Surrogate-model predictions

Compound; Symmetry; System; Theory; Result
monoclinic zirconia; P21/c; tin-vacancy pair (Sn_{Zr}–Vac_{O}); ML-estimated hybrid DFT (HSE06); pair binding energy for (Sn_{Zr}-Vac_{O})^0 formed from Sn_{Zr}^0 + Vac_{O}^0 (positive = bound) 1.98 eV
2H-WS2; P63/mmc; Re on W's site next to Zn on W's site; surrogate hybrid DFT (HSE06); pair binding energy for (Re_{W}-Zn_{W})^0 formed from Re_{W}^+ + Zn_{W}^- (positive = bound) 0.72 eV
zinc-blende ZnSe; -; silicon-vacancy pair (Si_{Zn}–Vac_{Zn}); surrogate hybrid DFT (HSE06); pair binding energy for E_F = E_v + E_g/2 (positive = bound) 1.62 eV
wurtzite ZnO; P63mc; Ga on Zn's site next to Ti on Zn's site; ML-predicted hybrid DFT (HSE06); pair binding energy for (Ga_{Zn}-Ti_{Zn})^3+ formed from Ga_{Zn}^+ + Ti_{Zn}^2+ (positive = bound) -0.91 eV
ceria (ceric oxide); -; substitutional copper on the cerium site neighboring substitutional magnesium on the cerium site; estimated hybrid DFT (HSE06); pair binding energy for (Cu_{Ce}-Mg_{Ce})^5- formed from Cu_{Ce}^3- + Mg_{Ce}^2- (positive = bound) -0.25 eV
β-gallium oxide; -; sulfur-nitrogen pair (S_{O}–N_{i}); ML-predicted hybrid DFT (HSE06); pair binding energy for (S_{O}-N_{i})^5+ formed from S_{O}^4+ + N_{i}^+ (positive = bound) -0.09 eV
monoclinic hafnium oxide; -; niobium-zirconium pair (Nb_{Hf}–Zr_{Hf}); estimated hybrid DFT (HSE06); pair binding energy for (Nb_{Hf}-Zr_{Hf})^+ formed from Nb_{Hf}^+ + Zr_{Hf}^0 (positive = bound) 0 eV
diamond cubic silicon; Fd-3m; copper-sodium pair (Cu_{i}–Na_{i}); estimated hybrid DFT (HSE06); pair binding energy for (Cu_{i}-Na_{i})^+ formed from Cu_{i}^0 + Na_{i}^+ (positive = bound) 0.18 eV
alpha-gallium nitride; -; silver-scandium pair (Ag_{Ga}–Sc_{Ga}); surrogate hybrid DFT (HSE06); pair binding energy for E_F = E_v + E_g/2 (positive = bound) 0.08 eV
low quartz (silica); -; carbon-iron pair (C_{Si}–Fe_{Si}); ML-estimated hybrid DFT (HSE06); pair binding energy for p-type limit, E_F = E_v (positive = bound) 0.01 eV
zinc-blende gallium antimonide; -; lanthanum-fluorine pair (La_{Ga}–F_{i}); estimated hybrid DFT (HSE06); pair binding energy for neutral defects (positive = bound) 0.38 eV
calcium fluoride (CaF2); Fm-3m; molybdenum-fluorine pair (Mo_{Ca}–F_{i}); ML-estimated hybrid DFT (HSE06); pair binding energy for (Mo_{Ca}-F_{i})^+ formed from Mo_{Ca}^2+ + F_{i}^- (positive = bound) 1.4 eV
4H-silicon carbide; -; nickel-hydrogen pair (Ni_{Si}–H_{i}); surrogate hybrid DFT (HSE06); pair binding energy for (Ni_{Si}-H_{i})^+ formed from Ni_{Si}^0 + H_{i}^+ (positive = bound) 1 eV
α-alumina; -; aluminum-germanium pair (Al_{O}–Ge_{Al}); ML-hybrid DFT (HSE06); pair binding energy for (Al_{O}-Ge_{Al})^4+ formed from Al_{O}^3+ + Ge_{Al}^+ (positive = bound) -0.16 eV
IGZO (InGaZnO4); P2/m; silver-germanium pair (Ag_{In}–Ge_{Ga}), long-range-ordered alloy; estimated hybrid DFT (HSE06); pair binding energy for (Ag_{In}-Ge_{Ga})^2+ formed from Ag_{In}^+ + Ge_{Ga}^+ (positive = bound) -0.23 eV
HfSiO4; I41/amd; C on O's site next to a vacancy of Hf; ML-predicted hybrid DFT (HSE06); pair binding energy for (C_{O}-Vac_{Hf})^3- formed from C_{O}^+ + Vac_{Hf}^4- (positive = bound) 2.75 eV
wurtzite aluminum nitride; -; nitrogen-sulfur pair (N_{Al}–S_{N}); surrogate hybrid DFT (HSE06); pair binding energy for (N_{Al}-S_{N})^3+ formed from N_{Al}^2+ + S_{N}^+ (positive = bound) 0.03 eV
rhombohedral perovskite lanthanum aluminate; -; calcium-rhenium pair (Ca_{Al}–Re_{Al}); ML-estimated hybrid DFT (HSE06); pair binding energy for (Ca_{Al}-Re_{Al})^+ formed from Ca_{Al}^- + Re_{Al}^2+ (positive = bound) 0.42 eV
zinc telluride (ZnTe); F-43m; rhenium-tellurium pair (Re_{Zn}–Te_{Zn}); estimated hybrid DFT (HSE06); pair binding energy for (Re_{Zn}-Te_{Zn})^2+ formed from Re_{Zn}^+ + Te_{Zn}^+ (positive = bound) -0.08 eV
alpha-quartz germanium dioxide; -; nickel-copper pair (Ni_{Ge}–Cu_{i}); surrogate hybrid DFT (HSE06); pair binding energy for neutral defects (positive = bound) 4.42 eV
hexagonal lanthanum oxide; -; arsenic-magnesium pair (As_{O}–Mg_{La}); surrogate hybrid DFT (HSE06); pair binding energy for neutral defects (positive = bound) 2.81 eV
antiferrodistortive strontium titanate; -; calcium-tungsten pair (Ca_{Ti}–W_{Ti}); estimated hybrid DFT (HSE06); pair binding energy for n-type limit, E_F = E_c (positive = bound) -0.06 eV
ordered Hf0.5Zr0.5O2; Pc; aluminum-tungsten pair (Al_{Zr}–W_{Zr}), long-range-ordered alloy; ML-predicted hybrid DFT (HSE06); pair binding energy for n-type limit, E_F = E_c (positive = bound) -0.21 eV
zirconium silicate (ZrSiO4); I41/amd; fluorine-zinc pair (F_{O}–Zn_{Zr}); estimated hybrid DFT (HSE06); pair binding energy for (F_{O}-Zn_{Zr})^+ formed from F_{O}^+ + Zn_{Zr}^0 (positive = bound) 0.54 eV
zinc-blende aluminum arsenide; -; zirconium-vacancy pair (Zr_{Al}–Vac_{As}); ML-estimated hybrid DFT (HSE06); pair binding energy for (Zr_{Al}-Vac_{As})^0 formed from Zr_{Al}^+ + Vac_{As}^- (positive = bound) 1.42 eV
zinc-blende gallium arsenide; F-43m; barium-yttrium pair (Ba_{Ga}–Y_{Ga}); surrogate hybrid DFT (HSE06); pair binding energy for (Ba_{Ga}-Y_{Ga})^- formed from Ba_{Ga}^- + Y_{Ga}^0 (positive = bound) 0.01 eV
zinc-blende InP; F-43m; Ca on In's site next to W on In's site; ML-hybrid DFT (HSE06); pair binding energy for neutral defects (positive = bound) 1.67 eV
disilicon dinitride oxide (Si2N2O); Cmc21; carbon-chlorine pair (C_{N}–Cl_{i}); estimated hybrid DFT (HSE06); pair binding energy for neutral defects (positive = bound) 1.82 eV
β-Si3N4; P63/m; Re on Si's site next to interstitial K; ML-predicted hybrid DFT (HSE06); pair binding energy for (Re_{Si}-K_{i})^+ formed from Re_{Si}^0 + K_{i}^+ (positive = bound) 0.41 eV
cassiterite (tin dioxide); -; phosphorus-sodium pair (P_{O}–Na_{i}); ML-hybrid DFT (HSE06); pair binding energy for (P_{O}-Na_{i})^0 formed from P_{O}^- + Na_{i}^+ (positive = bound) 0.62 eV
anatase titanium dioxide; I41/amd; carbon-tantalum pair (C_{O}–Ta_{Ti}); ML-hybrid DFT (HSE06); pair binding energy for neutral defects (positive = bound) 0.65 eV
2H-molybdenum disulfide; -; yttrium-zirconium pair (Y_{Mo}–Zr_{Mo}); ML-hybrid DFT (HSE06); pair binding energy for (Y_{Mo}-Zr_{Mo})^3- formed from Y_{Mo}^- + Zr_{Mo}^2- (positive = bound) -0.79 eV